# Values estimated by a neural network for possibly hypothetical materials (not first-principles results)

- TiVFe4 in P2/m: ML-r²SCAN bulk resistivity at room temperature 24.7 μΩ cm
- yttrium zirconium arsenide (Y₆ZrAs₇) in R3̄: ML-r²SCAN bulk resistivity at room temperature 25.0 μΩ cm
- CoPd3 in C2/m: ML-PBEsol bulk resistivity at room temperature 4.8 μΩ cm
- titanium tantalum nitride (TiTaN₃) in Pnma: ML-PBEsol + SOC bulk resistivity at room temperature 69 μΩ cm
- zinc aluminum silicide (ZnAl₅Si) in R3m: ML-r²SCAN bulk resistivity at room temperature 5.1 μΩ cm
- Eu-Mn-Ga-Fe compound EuMn₂Ga₆Fe₁₇ in P2/m: ML-PBEsol bulk resistivity at room temperature 51 μΩ cm
- silver antimonide (Ag₃Sb) in Pm3̄n: ML-r²SCAN bulk resistivity at room temperature 33.5 μΩ cm
- vanadium platinum germanide (V₂Pt₂Ge) in R3̄m: ML-r²SCAN bulk resistivity at room temperature 33.3 μΩ cm
- Y-Fe compound YFe₅ in P6/mmm: ML-PBEsol bulk resistivity at room temperature 18.6 μΩ cm
- Ta-Al-Ga-Fe compound TaAl₂₀Ga₃Fe₂₄ in P3̄m1: ML-r²SCAN bulk resistivity at room temperature 60 μΩ cm
- Li-Y-Ga compound Li₂YGa₂ in P6₃/mmc: ML-r²SCAN bulk resistivity at room temperature 34.2 μΩ cm
- Ce-Nb-Hf compound CeNb₂Hf₆ in Immm: ML-r²SCAN bulk resistivity at room temperature 105 μΩ cm
- PdAu3Be16Ga4 in P-43m: ML-r²SCAN bulk resistivity at room temperature 19.7 μΩ cm
- yttrium copper bismuth phosphide (Y₅Cu₈BiP₆) in P1̄: ML-PBEsol bulk resistivity at room temperature 38.8 μΩ cm
- lutetium chromium arsenide (LuCr₄As₂) in P4₂/mnm: ML-r²SCAN bulk resistivity at room temperature 81 μΩ cm
- Mo-Rh compound Mo₃Rh₅ in Cmmm: ML-PBEsol + SOC bulk resistivity at room temperature 21.3 μΩ cm